Estimated by a model fitted to DFT

{"compound": "IGZO", "space_group": "P2/m, #10", "system": "Na-Sn pair (Na_Ga–Sn_In), long-range-ordered alloy", "method": "estimated HSE06", "pairing energy for (Na_Ga–Sn_In)⁻¹ formed from Na_Ga⁻² + Sn_In⁺¹ (> 0 is attractive) [eV]": 0.7}
{"compound": "wurtzite gallium(III) nitride", "system": "As-O pair (As_Ga–O_N)", "method": "ML-estimated HSE06", "pairing energy for (As_Ga–O_N)⁺¹ formed from As_Ga⁰ + O_N⁺¹ (> 0 is attractive) [eV]": 0.88}
{"compound": "low quartz (silicon dioxide)", "system": "Cu-K pair (Cuᵢ–Kᵢ)", "method": "estimated HSE06", "pairing energy for EF = Ev + Eg/2 (> 0 is attractive) [eV]": -0.91}
{"compound": "zinc-blende Si₀.₅Ge₀.₅", "system": "Mn-vacancy pair (Mn_Si–Vac_Si), long-range-ordered alloy", "method": "surrogate HSE06", "pairing energy for neutral pair from neutral constituents (> 0 is attractive) [eV]": 0.57}
{"compound": "cubic diamond (carbon)", "system": "F-P pair (F_C–P_C)", "method": "ML-estimated HSE06", "pairing energy for (F_C–P_C)⁰ formed from F_C⁻¹ + P_C⁺¹ (> 0 is attractive) [eV]": 3.62}
{"compound": "diamond cubic silicon", "space_group": "Fd-3m, #227", "system": "Fe-H pair (Feᵢ–Hᵢ)", "method": "surrogate HSE06", "pairing energy for neutral pair from neutral constituents (> 0 is attractive) [eV]": 1.61}
{"compound": "zinc-blende GaAs", "space_group": "F-43m", "system": "B on Ga's site next to F on As's site", "method": "estimated HSE06", "pairing energy for (B_Ga–F_As)⁰ formed from B_Ga⁰ + F_As⁰ (> 0 is attractive) [eV]": 0.47}
{"compound": "2H-molybdenum disulphide", "system": "Cl-Cl pair (Cl_S–Clᵢ)", "method": "ML-HSE06", "pairing energy for (Cl_S–Clᵢ)⁻¹ formed from Cl_S⁰ + Clᵢ⁻¹ (> 0 is attractive) [eV]": 0.64}
{"compound": "β-silicon nitride", "system": "Be-P pair (Be_Si–P_Si)", "method": "ML-predicted HSE06", "pairing energy for (Be_Si–P_Si)⁺¹ formed from Be_Si⁰ + P_Si⁺¹ (> 0 is attractive) [eV]": 0.4}
{"compound": "ordered Hf₀.₅Zr₀.₅O₂", "space_group": "Pc, #7", "system": "La-vacancy pair (La_Zr–Vac_Hf), long-range-ordered alloy", "method": "ML-estimated HSE06", "pairing energy for (La_Zr–Vac_Hf)⁻⁵ formed from La_Zr⁻¹ + Vac_Hf⁻⁴ (> 0 is attractive) [eV]": -0.1}
{"compound": "wurtzite AlN", "space_group": "P63mc", "system": "Fe on Al's site next to Te on N's site", "method": "surrogate HSE06", "pairing energy for (Fe_Al–Te_N)⁺² formed from Fe_Al⁰ + Te_N⁺² (> 0 is attractive) [eV]": 1.15}
{"compound": "2H-tungsten diselenide", "system": "Nb-Ta pair (Nb_W–Ta_W)", "method": "ML-estimated HSE06", "pairing energy for (Nb_W–Ta_W)⁻¹ formed from Nb_W⁻¹ + Ta_W⁻¹ + h⁺ (> 0 is attractive) [eV]": -0.2}
{"compound": "C-type yttria", "system": "C-Zr pair (C_O–Zr_Y)", "method": "ML-HSE06", "pairing energy for (C_O–Zr_Y)⁻¹ formed from C_O⁻² + Zr_Y⁺¹ (> 0 is attractive) [eV]": 1.33}
{"compound": "4H-silicon carbide", "system": "C-Sn pair (C_Si–Sn_C)", "method": "ML-predicted HSE06", "pairing energy for neutral pair from neutral constituents (> 0 is attractive) [eV]": 1.87}
{"compound": "bixbyite In2O3", "space_group": "Ia-3", "system": "Mo on In's site next to S on O's site", "method": "surrogate HSE06", "pairing energy for neutral pair from neutral constituents (> 0 is attractive) [eV]": 0.27}
{"compound": "ZB indium(III) phosphide", "system": "Hf-vacancy pair (Hf_In–Vac_In)", "method": "surrogate HSE06", "pairing energy for (Hf_In–Vac_In)⁺¹ formed from Hf_In⁺¹ + Vac_In⁰ (> 0 is attractive) [eV]": 0.15}